{"formula": "BeCO3", "sg": "R-3c", "case": "(02-21) facet", "xc": "ML-DFT (r2SCAN)", "ionization energy [eV]": 7.42}
{"formula": "Nb2O5–Al2O3–ZrO2–P2O5 glass (30.8 mol% Nb2O5, 20.8 mol% Al2O3, 33.3 mol% ZrO2, 15 mol% P2O5)", "xc": "ML-r2SCAN+rVV10", "remark": "a learned potential made the glass", "formation energy E_f [eV/atom]": -3.01}